These calculated values have been blurred a little, so none is exact.

Checked the approximate r2SCAN+rVV10 work of separation (WoS) for an orthorhombic zirconium monosilicide (010)/orthorhombic germanium monosulfide (100) junction (remark: this method failed a lab check: work of separation) and got 0.22 J m⁻².
For the oxygen–vacancy pair moving on the silicon sublattice in silicon carbide (P6<sub>3</sub>mc, 4H, q=0, unpaired electrons: 2) (remark: In r2SCAN the search met a form with two or more host atoms on other elements' sites, 5.6 eV under the path's top; The r2SCAN search in 96 sites also met a path whose top is at only about 6.6 eV; If the spin changes on the way, to 0 unpaired electrons, the barrier in r2SCAN could be as low as 5.44 eV; If the spin changes on the way, to 0 unpaired electrons, the barrier in HSE06 could be as low as 5.82 eV, or lower if opposite spins part; In r2SCAN, in the smaller cell, this record's own spin lies at only 6.23 eV at the highest saddle of the path with 0 unpaired electrons), we find the approximate DFT-HSE06 highest transition state energy for dopant hopping to be about 7.5 eV.
Estimated conduction band offset E<sub>c</sub>(Al<sub>0.875</sub>Ga<sub>0.125</sub>Sb) − E<sub>c</sub>(InAs) for the indium arsenide/Al<sub>x</sub>Ga<sub>1−x</sub>Sb (x = 0.875) heterojunction on a (001) GaSb substrate (approximate HSE06 + spin-orbit coupling): about 1.35 eV.
The conduction band offset E<sub>c</sub>(IrP<sub>3</sub>) − E<sub>c</sub>(BaCu<sub>2</sub>O<sub>2</sub>) that approximate r2SCAN+rVV10 with HSE06 band edges assigns to cubic iridium triphosphide (100) on tetragonal BaCu<sub>2</sub>O<sub>2</sub>(001) is -0.80 eV.
The table lists the approximate HSE06 (VASP, unrelaxed) segregation energy ΔE<sub>seg</sub> vs. bulk for substitutional P on Si site 24, coordinated by 7 Ti and 2 Si, on the film side of the interface between Si and amorphous Ti<sub>0.50</sub>Si<sub>0.50</sub> (wide sample 6) as -1.01 eV.
In approximate DFT-HSE06, the highest transition state energy for dopant hopping associated with F migration by the vacancy mechanism in MgO (Fm-3m, rock-salt, on O's site, paired with a vacancy of O, charge +1) (remark: At the highest saddle the closed shell isn't the lowest electronic state) is 3.55 eV.
System: a nearest-neighbor S<sub>O</sub>–Ga<sub>Si</sub> pair in low quartz (silica); functional: approximate PBE0; E(2+/+) - E<sub>VBM</sub>: 1.55 eV.
Approximate DFT-r2SCAN predicts the lowest site segregation energy ΔE<sub>seg</sub> for Co alloyed with Ni (T = 400 K) to be -0.40 eV.
The approximate DFT-HSE06 value of the E(0/-) - E<sub>VBM</sub> for a nearest-neighbor Ge<sub>Si</sub>–F<sub>O</sub> pair in low quartz (silica) is about 4.94 eV.
For the conduction band offset E<sub>c</sub>(LaOCl) − E<sub>c</sub>(PdS<sub>2</sub>) of lanthanum oxychloride/palladium disulfide bilayer, approximate r2SCAN+rVV10 with HSE06 band edges yields about 2.25 eV.
Using approximate DFT-HSE06, we find that the E(0/-) - E<sub>VBM</sub> for Sc on Hf's site next to Sr on Hf's site in monoclinic HfO2 (P21/c) (remark: the host may rearrange around Sc_Hf–Sr_Hf(0); the host may rearrange around Sc_Hf–Sr_Hf(-1)) is 0.55 eV.
